Calculated results with some random noise added

1. o-HfO2 (space group Pca2_1), Zr dopant on a Hf site neighboring an O interstitial: approximate hybrid DFT (HSE06) binding energy of the complex (Zr_Hf^0 + O_i^2- -> (Zr_Hf-O_i)^2-, positive if bound) 0.47 eV